Values estimated by a neural network for known or invented materials (not calculations)

Q: What does ML-r2SCAN and r2SCAN+rVV10 give for tetragonal Bi2Ca4O (I4mm, No. 107)?
A: The ε(0) is 20.5.

Task: estimate the ML-r2SCAN meta-GGA result for hexagonal Pd3Cu2V4Hf4 (P6_3/mcm, No. 193).
Answer: predicted Eg 0.00 eV

Task: estimate the ML-r2SCAN meta-GGA result for a monoclinic In2Cr7N2(20-1) slab (P2_1/m, No. 11).
Answer: surface energy 1.37 J/m²

Task: estimate the ML-HSE06 + SOC result for an indium arsenide/In0.5Al0.1875Ga0.3125As0.5625P0.4375 heterostructure, pseudomorphic on InAs(110) (remark: this method failed a lab check).
Answer: ΔEc (second layer relative to the first layer) 0.23 eV

Q: What does ML-r2SCAN meta-GGA give for YSrNi (P-62m)?
A: The modulus of rigidity (G) is 13.6 GPa.

Q: What does an ML model of a dielectric-dependent hybrid + SOC give for a BaTi0.75Ge0.25O3/sodium antimonate heterostructure, pseudomorphic on Ba0.5Pb0.5TiO3(001) (remark: this method failed a lab check)?
A: The ΔEc (second layer relative to the first layer) is -1.18 eV.

Task: estimate the ML-r2SCAN+rVV10 result for a tetragonal SnTlTe2(312) slab (I4/mcm, No. 140).
Answer: surface energy 0.33 J/m²

Task: estimate the ML-HSE06+D3 result for tetragonal Fe2CdS4 (P4/nmm, No. 129).
Answer: ΔEf -0.54 eV per atom

Task: estimate the ML-DFT (PBEsol) result for CoVN2 (R-3m).
Answer: modulus of rigidity (G) 168 GPa

Q: What does ML-r2SCAN with HSE06's shift give for amorphous Ti97Fe3 oxynitride with 66% N (remark: a learned potential made the glass; this method failed a lab check)?
A: The predicted Eg (Tauc) is 2.79 eV.

Q: What does ML-r2SCAN with HSE06 band edges give for Sb at the Ge position (Sb_Ge) in orthorhombic ordered Sr0.5Ca1.5Ge (Pmc2_1, No. 26) (defect formation energy minimized over growth conditions) (remark: further charges may be stable)?
A: The E_form (EF at midgap) is -0.01 eV.

Q: What does ML-r2SCAN meta-GGA give for a tetragonal Cu5Se4(111) slab (I-42m, No. 121)?
A: The surface energy is 0.42 J/m².